Rough figures, taken from calculations and perturbed at random.

Note on Mn substituting for Al, Ga or In at the In0.5Al0.5As/In0.5Ga0.5As(001) interface (areal density 1.44 × 10¹⁴ cm⁻²): segregation energy from bulk In0.5Al0.5As with approximate DFT-HSE06 is about -0.09 eV.
The short answer is that the approximate DFT-r2SCAN interstitial site energy in the bulk-like region of Si, referenced to the main interfacial site for interfacial Br_i in Si0.75Ge0.25/Si(001) (areal density 1.69 × 10¹⁴ cm⁻²) (remark: the alloy is an ordered stand-in) is about 0.2 eV.
Property: segregation energy from bulk In0.5Ga0.5P; system: S incorporated on the P sublattice at the In0.5Al0.5P-on-In0.5Ga0.5P(001) interface (areal density 0.78 × 10¹⁴ cm⁻²); approximate DFT-r2SCAN value: -0.01 eV.
Property: conduction band offset of La2SiO5 with respect to SiO2; system: SiO2 (01-11) (P3221) with a La2SiO5 (100) (P21/c) overlayer; approximate r2SCAN+rVV10 with HSE06 band edges value: 0.79 eV.
The average segregation energy per defect for a Σ5(210) grain boundary in Mo with O for its tight atom, according to approximate r2SCAN (Ansatz, on a learned potential's structure, grain ang: 15, mesh ang: 45, relaxed ang: 10), is about -3.10 eV.
Turning to a substitutional Fe impurity (Al or Ga site) at the AlN/GaN(0001) interface (areal density 2.85 × 10¹⁴ cm⁻²), the approximate DFT-HSE06 site energy w.r.t. the main interface site (substituting for Ga, 1st GaN atomic layer) amounts to about 0.0 eV.
This section concerns an aluminum–aluminum defect pair (AlGe–AlGe) in rutile GeO2, whose transition level ε(−/2−) measured from the VBM in approximate DFT-HSE06 is 1.24 eV.
For the Q (diffusion) for Va_{Al}-mediated Mg_{Al} diffusion in Al, the approximate DFT-r2SCAN value is about 1.2 eV.
Density functional theory with approximate DFT-r2SCAN puts the relative energy of the most stable configuration found at 3.35 Å separation (q = +1, closest pair set to zero) for F on O's site next to Si on Ge's site in rutile GeO2 (P42/mnm) at about -0.04 eV.
Within the approximate DFT-r2SCAN approximation, the solute segregation energy ΔE_seg referenced to a bulk-like site in Si for interfacial Cl_i in Si0.75Ge0.25/Si(001) (areal density 0.84 × 10¹⁴ cm⁻²) (remark: the alloy is an ordered stand-in) takes the value about -0.1 eV.
If approximate DFT-r2SCAN is used for Nb3Co/a-ZrO2 (remark: a learned potential made the glass), the resulting unrelaxed W_sep is about 3.76 J/m2.
The grain boundary segregation free energy that approximate DFT-r2SCAN assigns to Ir alloyed with S (T = 650 K) is -1.4 eV.
Property: E_bind for neutral defects (energy released on pairing); system: a carbon–chlorine defect pair (CO–ClO) in β-Ga2O3 (C2/m); approximate DFT-HSE06 value: about 1.17 eV.
As for O in place of As or P at the interface of In0.5Ga0.5As on InP(001) (1.43×10¹⁴ per cm²), the solute energy within In0.5Ga0.5As referenced to that within InP with approximate DFT-HSE06 comes out at 0.2 eV.
